Estimates, from a fitted model

compound | ML-estimated Debye θ [K]
AgLuO4 is 337
Au0.06Pd0.94Te2 is 206
Li3Ge2I4Cl3 is 159
Li4Zn is 280
BCr3 is 746
Tm3Sn4Pt2.7O0.3 is 234
Ca0.2Gd0.8 is 162
Fe3Si2O7 is 527
Ga3Ti2La3 is 255
ZnY2Si3 is 452
Pb0.7Sn0.3S0.5Te0.5 is 179
CNb2 is 494
tetragonal Ag3SbS4 (I-42m, #121) is 182
LaAl2Cu2C (I4/mmm) is 401
Ca0.5Sr0.5Pd3P is 225
Cu3SnN is 265
In3Sb is 143
GeHg is 131
RbSbS2O8 is 255
Bi2Cu2PrSe2O4 is 233
CuLa2GeO6 is 406
MgHoSi is 367
As2CuLa is 276
RuNb3 is 393